Q: What does ML-DFT (r2SCAN) give for MgSb4Te7 (P-3m1) (at 300 K)?
A: The phonon thermal diffusivity is 1.0 mm²/s.

Q: What does ML-r²SCAN+rVV10 give for Cd(0001) bonded to SrMoO₄(001) (scheelite type) (remark: this method failed a lab check)?
A: The interfacial work of adhesion (bounded above by 2γ of the metal) is 0.38 J/m^2.

Q: What does ML-r²SCAN+rVV10 give for Cd(NH₂)Cl (P2/c, No. 13)?
A: The transverse acoustic velocity is 1.7 km/s.

Q: What does ML-hybrid DFT (HSE06) give for C9H18K2Te (P21)?
A: The estimated E_g^dir is 4.4 eV.